Surrogate-model predictions

formula, functional, remark, work of separation [J/m²]
P42/mnm SnO2 (110) with an I41/amd Mg2NF (001) overlayer, ML-r²SCAN+rVV10, -, 1.44
Pm-3m TiIr3 (110) with an Ibam Ti6Ge5 (010) overlayer, ML-r²SCAN+rVV10, -, 5.53
AgMg (110)/Ti-terminated Ti2GaC (0001) interface, ML-r²SCAN+rVV10, "this method has passed no lab check, and failed one on pairs that react", 3.14
Immm Li2PdO2 (011) with a Pnma PtSi (100) overlayer, ML-r²SCAN+rVV10, this method failed a lab check: work of separation, 1.61